Machine-learning estimates, not calculations

ML-estimated DFT-HSE06 predicts that migration of the Ru interstitial in polar orthorhombic hafnium dioxide (q = 0) has a migration barrier of 2 eV.

estimated DFT-HSE06 gives an As dopant on a C site neighboring a Se dopant on a Si site in 3C-carborundum (F-43m, no. 216) (remark: shallow levels aren't counted) a (+2/+1) defect level above the top of the valence band of 1.61 eV.